Machine-learning estimates, not calculations

We ran estimated r²SCAN+rVV10 on cubic YNiBi (100)/rock-salt LuN (100) and found that its separation work is 1.2 J/m^2.
We ran estimated r²SCAN+rVV10 on tetragonal Ba₂TiSi₂O₈ (100)/rhombohedral MnTiO₃ (0001) and found that its separation work is 1.2 J/m^2.
When Ibam V6Si5(011) on Pnnm PtGe2(101) is calculated with estimated r²SCAN+rVV10, the separation work is 2.5 J/m^2.
When Fd-3m YNi2(111) on Pm-3m YbHg(100) is calculated with estimated r²SCAN+rVV10, the separation work is 2.5 J/m^2.
We ran estimated r²SCAN+rVV10 on AlB2-type ThNi₂ (101̄1)/fluorite ThO₂ (111) (remark: this method failed a lab check: work of separation) and found that its separation work is 1.3 J/m^2.
When P63/mmc Mo2GaC(0001) on P-4m2 InGaSb2(100) [zincblende (110)] is calculated with estimated r²SCAN+rVV10 (remark: this method failed a lab check: work of separation), the separation work is 2.7 J/m^2.
When Td-TaIrTe₄ (001)/fcc Au (111) is calculated with estimated r²SCAN+rVV10, the separation work is 0.8 J/m^2.
We ran estimated r²SCAN+rVV10 on Fm-3m Rh2P(100) on Pm-3m BaMoO3(100) and found that its separation work is 3.7 J/m^2.
When cubic HfRu (100)/spinel ZnAl₂S₄ (100) is calculated with estimated r²SCAN+rVV10 (remark: this method failed a lab check: work of separation), the separation work is 2.4 J/m^2.
We ran estimated r²SCAN+rVV10 on cubic NdSe (100)/TaN (101̄0) (P6̄m2) and found that its separation work is 2 J/m^2.
When P63/mmc Hf(0001) on Im-3m Na(110) is calculated with estimated r²SCAN+rVV10, the separation work is 1.3 J/m^2.
When cubic Nb₃Pt (100)/α-MoGe₂ (001) is calculated with estimated r²SCAN+rVV10, the separation work is 3.9 J/m^2.
We ran estimated r²SCAN+rVV10 on orthorhombic Au₂O₃ (110)/tetragonal Bi₂O₂Se (103) and found that its separation work is 2.2 J/m^2.
When tetragonal Ti₂N (210)/hexagonal K₃Sb (101̄0) is calculated with estimated r²SCAN+rVV10 (remark: this method failed a lab check: work of separation), the separation work is 1 J/m^2.
When Fm-3m VN(100) on P42/mnm TaO2(110) is calculated with estimated r²SCAN+rVV10, the separation work is 1.3 J/m^2.
We ran estimated r²SCAN+rVV10 on tetragonal NbPd₃ (101)/antifluorite Mg₂Si (111) (remark: this method failed a lab check: work of separation) and found that its separation work is 2.7 J/m^2.
When hexagonal CaIn₂P₂ (0001)/rhombohedral Al₂O₃ (0001) is calculated with estimated r²SCAN+rVV10, the separation work is 0.9 J/m^2.
When P41212 Ti5Si4(001) on P6/mmm VB2(10-12) is calculated with estimated r²SCAN+rVV10, the separation work is 4.1 J/m^2.
We ran estimated r²SCAN+rVV10 on γ-Li₃PO₄ (100)/orthorhombic RuP₂ (010) and found that its separation work is 0.8 J/m^2.
When α-Ga (001)/α-V₃S (110) is calculated with estimated r²SCAN+rVV10, the separation work is 2.3 J/m^2.
When L12 NbIr₃ (110)/trigonal AgScSe₂ (0001) is calculated with estimated r²SCAN+rVV10 (remark: this method failed a lab check: work of separation), the separation work is 2.2 J/m^2.
When I-42d ZnSnP2(100) on F-43m ZnS(110) is calculated with estimated r²SCAN+rVV10, the separation work is 0.5 J/m^2.
When cubic Ca (111)/cubic V₃Si (110) is calculated with estimated r²SCAN+rVV10, the separation work is 2.2 J/m^2.
When tetragonal Sn (110)/orthorhombic YGe₃ (010) is calculated with estimated r²SCAN+rVV10, the separation work is 1.8 J/m^2.
We ran estimated r²SCAN+rVV10 on tetragonal Ir₃Si (101)/wurtzite-derived Zn₂PN₃ (100) (remark: this method failed a lab check: work of separation) and found that its separation work is 2.2 J/m^2.
When rhombohedral NiS (112̄0)/cubic Fe (100) is calculated with estimated r²SCAN+rVV10, the separation work is 2.9 J/m^2.
When pyrochlore Bi₂Ir₂O₇ (100)/SiO₂ (001) (P4₁2₁2) is calculated with estimated r²SCAN+rVV10 (remark: this method failed a lab check: work of separation), the separation work is 2.5 J/m^2.
We ran estimated r²SCAN+rVV10 on cubic ScAl₃ (111)/hexagonal BN (0001) (remark: this method failed a lab check: work of separation) and found that its separation work is 0.3 J/m^2.
We ran estimated r²SCAN+rVV10 on cubic Nb₃Sn (110)/orthorhombic Bi₂GeO₅ (100) (remark: this method failed a lab check: work of separation) and found that its separation work is 3.7 J/m^2.
We ran estimated r²SCAN+rVV10 on Im-3m W(110) on I41/amd ZrSiO4(110) (remark: this method failed a lab check: work of separation) and found that its separation work is 1.5 J/m^2.
When Pm-3m MgAu(100) on Pm-3m ZrRu(110) is calculated with estimated r²SCAN+rVV10, the separation work is 2.9 J/m^2.
When γ′-Cu₃Al (100)/bcc Nb (100) is calculated with estimated r²SCAN+rVV10, the separation work is 3.4 J/m^2.